Machine-learning estimates, not calculations

1. Sn(100) bonded to C-ended Ti3AlC(111) (antiperovskite type): ML-estimated r2SCAN+rVV10 (remark: this method has passed no lab check, and failed one on pairs that react) work of separation 2.09 J/m²